{"formula": "Ni(Cd) alloy at 550 K", "xc": "ML-r2SCAN", "ΔG_seg at grain boundaries [eV]": -0.73}
{"formula": "CuScS2", "sg": "Cmm2", "xc": "ML-r2SCAN", "estimated band gap [eV]": 0.95}
{"formula": "Sr16GeO17", "sg": "No. 11", "xc": "ML-DD-r²SCANH with spin-orbit coupling", "estimated band gap [eV]": 4.20}
{"formula": "Be2SiSe4(100)", "sg": "No. 121", "xc": "an ML model of the study of adsorption in HSE06 (starting from r²SCAN's structures)", "energy of adsorption of CO from the Heyd–Scuseria–Ernzerhof (HSE06) functional [eV]": -0.61}
{"formula": "GaMoO4F", "sg": "R-3m", "case": "O on F's site", "xc": "ML-HSE06", "remark": "further charges may be stable", "(0/+1) thermodynamic transition level above the valence band edge [eV]": 1.08}
{"formula": "CdTeSe2S2", "sg": "P21/c", "case": "at 300 K", "xc": "ML-r2SCAN", "lattice contribution to thermal conductivity in the isotopically pure limit [W/(m·K)]": 1.12}
{"formula": "monolayer PtTe2 on PdBi2", "xc": "ML-r²SCAN+rVV10", "unrelaxed work of separation W_sep [J m⁻²]": 0.46}
{"formula": "LiTbSe2", "sg": "No. 166", "xc": "ML-DD-r²SCANH", "remark": "4f levels left out", "estimated band gap [eV]": 2.78}
{"formula": "TiV4As3", "sg": "No. 1", "xc": "ML-r2SCAN", "remark": "without LO-TO splitting", "highest Γ-point phonon frequency [1/cm]": 329}
{"formula": "KPd3Te8", "sg": "P-1", "xc": "ML-HSE06", "estimated band gap [eV]": 0.00}
{"formula": "Mg2Rh3Al5(010)", "sg": "No. 72", "xc": "ML-r2SCAN", "work function φ [eV]": 4.05}
{"formula": "Ni3Mn2Nb(PO4)6", "sg": "No. 1", "case": "at 300 K", "xc": "ML-r²SCAN+U", "lattice contribution to thermal conductivity in the isotopically pure limit [W/(m·K)]": 2.05}
{"formula": "YGe/AlSb(001) contact", "xc": "ML-r2SCAN", "interfacial energy σ [J m⁻²]": 0.16}
{"formula": "LaGa0.5Y0.5O3/KTa0.75Nb0.25O3 heterojunction, pseudomorphic on SrTi0.75Ge0.25O3(001)", "xc": "an ML model of a dielectric-dependent hybrid + spin-orbit coupling", "remark": "this method failed a lab check", "valence band offset of LaGa0.5Y0.5O3 with respect to KTa0.75Nb0.25O3 [eV]": 0.07}
{"formula": "NiCl2", "sg": "No. 166", "xc": "ML-r²SCAN+U+rVV10", "remark": "without LO-TO splitting", "highest Γ-point phonon frequency [1/cm]": 288}
{"formula": "Sr3Bi2Sb2Pd3", "sg": "No. 143", "xc": "ML-r²SCAN+rVV10, from the Fermi surface", "directionally averaged Drude plasma energy [eV]": 2.53}
{"formula": "NiB(010) on Ti9Se2(010)", "xc": "ML-r²SCAN+rVV10", "remark": "this method failed a lab check", "separation work [J m⁻²]": 2.54}
{"formula": "Sr3SiO(010) contacted by Ni3B(010)", "xc": "ML-r²SCAN+rVV10 with HSE06 band edges", "remark": "this method failed a lab check", "n-SBH [eV]": 0.89}
{"formula": "hexagonal ZnS(10-10) [4H polytype] contacted by Co2Si(100)", "xc": "ML-r²SCAN+rVV10 with HSE06 band edges", "remark": "this method failed a lab check", "n-SBH [eV]": 1.59}
{"formula": "HoMgTiCoO5", "sg": "No. 8", "xc": "ML-r2SCAN", "E_f [eV per atom]": -2.91}
{"formula": "TaTeS", "sg": "P2/m", "xc": "ML-r²SCAN+rVV10", "E_f [eV per atom]": -0.80}
{"formula": "amorphous Zr86Sc14 oxynitride with 50% N", "xc": "ML-r2SCAN", "remark": "a learned potential made the glass", "static k value": 29.0}
{"formula": "Mn3IrAl", "sg": "P212121", "case": "(012) surface", "xc": "ML-r2SCAN", "surface energy [J m⁻²]": 1.94}
{"formula": "BCrO4", "sg": "No. 98", "xc": "ML-r²SCAN+U", "remark": "without LO-TO splitting", "highest Γ-point phonon frequency [1/cm]": 1190}
{"formula": "Ni3Si(100) on Zr3Al3C5(0001)", "xc": "ML-r²SCAN+rVV10", "remark": "this method failed a lab check", "separation work [J m⁻²]": 4.10}
{"formula": "Rb4TiO4(10-10)", "sg": "No. 162", "xc": "ML-r2SCAN", "valence band maximum below the vacuum level [eV]": 2.86}
{"formula": "amorphous As17Se59S24", "xc": "ML-r²SCAN+rVV10", "remark": "a learned potential made the glass", "elastic modulus (E) [GPa]": 11.8}
{"formula": "CsMgCl3", "sg": "Pnma", "xc": "ML-r2SCAN", "valence-band hole effective mass [mₑ]": 3.8}
{"formula": "As2Te2Se(01-18)", "sg": "No. 166", "case": "from the bulk band edges", "xc": "ML-r²SCAN+rVV10", "valence band maximum below the vacuum level [eV]": 4.99}
{"formula": "Ba2IrH5", "sg": "No. 129", "case": "Ba vacancy (VBa)", "xc": "ML-HSE06", "remark": "further charges may be stable", "(−1/0) thermodynamic transition level above the valence band edge [eV]": 0.27}
{"formula": "β-Al1.25Ga0.75O3/β-In0.25Ga1.75O3 on β-Ga2O3(001)", "xc": "an ML model of a dielectric-dependent hybrid + spin-orbit coupling", "remark": "this method failed a lab check", "valence band offset of β-Al1.25Ga0.75O3 with respect to β-In0.25Ga1.75O3 [eV]": -0.19}
{"formula": "amorphous Ga53Mg37Y10 oxide", "xc": "ML-HSE06", "remark": "a learned potential made the glass", "estimated E_gap (incl. tail states) [eV]": 4.35}